crystal & space group & theory & G-modulus [GPa] \\
\hline
Sc$_{4}$PTe$_{5}$ & C2/m & ML-r2SCAN meta-GGA & 24.4 \\
TiCaSn(PO$_{4}$)$_{2}$ & P2$_{1}$/m & ML-r2SCAN meta-GGA & 29.6 \\
NaLi6Cu6 & Immm & ML-r2SCAN+rVV10 & 22.1 \\
Ba$_{2}$CaLaCu$_{2}$PdRh & Amm2 & ML-r2SCAN meta-GGA & 14.7 \\